{"compound": "Ca2Pt3SbSi4", "space_group": "P-4m2", "method": "ML-r2SCAN meta-GGA", "lowest plasma frequency [eV]": 2.72}
{"compound": "Sr5Pt", "space_group": "R-3", "method": "ML-r2SCAN meta-GGA", "unscreened plasma energy of free electrons [eV]": 2.10}
{"compound": "Pm-3m Ca3SnO(100) on Im-3m Mo(111)", "method": "ML-r2SCAN+rVV10", "shortest distance across [Å]": 2.28}
{"compound": "Sr2BiScO6", "space_group": "P21/c", "system": "Li_Sr center, at the defect's most favorable μ limit", "method": "ML-r2SCAN with HSE06 band edges", "remark": "further charges may be stable", "formation energy with Fermi level at valence band top (charge 0) [eV]": 2.59}
{"compound": "Cd3ZnO4", "space_group": "R-3m", "method": "ML-r2SCAN meta-GGA", "hydrostatic bulk modulus [GPa]": 156}
{"compound": "LaAlTe3", "space_group": "C2/m", "method": "ML-r2SCAN with spin–orbit coupling", "conduction spin splitting coefficient α [eV Å]": 0.0000}
{"compound": "ScRhSb", "space_group": "P-62c", "method": "ML-r2SCAN meta-GGA", "permittivity at 633 nm (ε2)": 16.7}
{"compound": "Ti4InGe3", "space_group": "P4/mmm", "method": "ML-r2SCAN meta-GGA", "remark": "probably metallic, and in good metals electrons carry most of the heat", "minimum lattice thermal conductivity [W/(m K)]": 1.04}
{"compound": "BaCu2GeSe4", "space_group": "I222", "method": "ML-r2SCAN+rVV10", "elastic constant (C12) [GPa]": 29}
{"compound": "HfGeO4", "space_group": "I41/a", "method": "ML-r2SCAN meta-GGA", "vibrational free energy (600 K) [meV/atom]": -22}
{"compound": "BaSrAg2As2", "space_group": "P-3m1", "method": "ML-r2SCAN+rVV10", "distance to the next valence band [eV]": 0.003}
{"compound": "Mg19Ti6Ag3Pd2", "space_group": "R3", "method": "ML-r2SCAN meta-GGA", "sunlight absorbed by an opaque piece [%]": 36.1}
{"compound": "Cd2Sn2AsP3", "space_group": "C2", "method": "ML-r2SCAN with spin–orbit coupling", "r2SCAN gap with the coupling [eV]": 0.53}
{"compound": "HAs2VO6", "space_group": "P21/c", "method": "ML-r2SCAN meta-GGA", "r2SCAN gap without the coupling [eV]": 1.46}
{"compound": "YRuO3", "space_group": "C2/c", "method": "ML-r2SCAN meta-GGA", "widest phonon gap [cm-1]": 8}
{"compound": "YAsO3", "space_group": "C2/c", "method": "ML-r2SCAN meta-GGA", "elastic constant (C33) [GPa]": 140}